# Estimates from a network trained on simulations for possibly hypothetical materials

Calculations on the (100) surface of LaMgSn in Pnma with ML-DFT (r2SCAN) yield a work function φ of 2.41 eV.